Machine-learning estimates, not calculations

According to ML-estimated r2SCAN+rVV10, Ti₃InN(111) grown on La₂O₂Se(0001) (remark: this method failed a lab check: work of separation) has a work of separation of 1.72 J/m^2. At the ML-estimated r2SCAN+rVV10 level, AlGaN₂(010) [wurtzite (10-10)] grown on ThSiO₄(110) shows a work of separation of 1.18 J/m^2. At the ML-estimated r2SCAN+rVV10 level, LaS(100) grown on TiSe₂(0001) shows a work of separation of 1.58 J/m^2. At the ML-estimated r2SCAN+rVV10 level, the interface between Ni(001) and Li₃PO₄(010) (remark: this method failed a lab check: a work of adhesion's change between two substrates) shows a work of separation of 0.91 J/m^2. At the ML-estimated r2SCAN+rVV10 level, R-3c TeO3(11-20) on P42/mnm GeO2(100) shows a work of separation of 2.29 J/m^2. According to ML-estimated r2SCAN+rVV10, Fm-3m KBr(100) on Pnma ThSe2(001) has a work of separation of 0.52 J/m^2. According to ML-estimated r2SCAN+rVV10, NdGa₂(0001) grown on NiB(010) has a work of separation of 2.96 J/m^2. At the ML-estimated r2SCAN+rVV10 level, C2/m TaAs2(20-1) on I-4 BAsO4(100) (remark: this method failed a lab check: work of separation) shows a work of separation of 0.36 J/m^2. At the ML-estimated r2SCAN+rVV10 level, Pd₇Se₄(100) grown on Ni₃Ge(100) shows a work of separation of 3.37 J/m^2. At the ML-estimated r2SCAN+rVV10 level, C2/m NbAs2(20-1) on P-3m1 Nd2O3(0001) (remark: this method failed a lab check: work of separation) shows a work of separation of 1.1 J/m^2. At the ML-estimated r2SCAN+rVV10 level, Al(110) grown on WSi₂(110) shows a work of separation of 2.64 J/m^2. At the ML-estimated r2SCAN+rVV10 level, Ag(110) grown on Cu₆Sn₅(001) shows a work of separation of 1.91 J/m^2. According to ML-estimated r2SCAN+rVV10, TeO₃(011̄2) grown on InF₃(101̄1) has a work of separation of 1.9 J/m^2. At the ML-estimated r2SCAN+rVV10 level, Li(110) on TiO2(101) (rutile structure) (remark: this method failed a lab check: a work of adhesion's change between two substrates) shows a work of separation of 2.07 J/m^2. At the ML-estimated r2SCAN+rVV10 level, P63/mmc Ru(10-10) on Pm-3m YAg(110) shows a work of separation of 3.74 J/m^2. At the ML-estimated r2SCAN+rVV10 level, Fm-3m Ac(100) on Fm-3m Al(111) shows a work of separation of 1.85 J/m^2. At the ML-estimated r2SCAN+rVV10 level, ZrS₂(0001) grown on SrS₂(100) shows a work of separation of 0.39 J/m^2. At the ML-estimated r2SCAN+rVV10 level, YOF(0001) grown on Ba₂TiSi₂O₈(110) shows a work of separation of 0.76 J/m^2. According to ML-estimated r2SCAN+rVV10, Cmcm TiSi2(010) on C2/c BeP2(110) (remark: this method failed a lab check: work of separation) has a work of separation of 1.74 J/m^2. At the ML-estimated r2SCAN+rVV10 level, the interface between Pd(111) and Mo₂C(110) (remark: this method has passed no lab check, and failed one on pairs that react) shows a work of separation of 4.21 J/m^2. According to ML-estimated r2SCAN+rVV10, MoSi₂(001) grown on In(110) has a work of separation of 1.63 J/m^2. According to ML-estimated r2SCAN+rVV10, Ti₅Al₂C₃(0001) grown on Tm(0001) has a work of separation of 3.19 J/m^2. According to ML-estimated r2SCAN+rVV10, Ta₄N₅(001) grown on TiAlN₂(001) [rock salt (100)] has a work of separation of 2.47 J/m^2. According to ML-estimated r2SCAN+rVV10, the interface between Cu₃Au(111) and WSi₂(110) (remark: this method has passed no lab check, and failed one on pairs that react) has a work of separation of 3.16 J/m^2.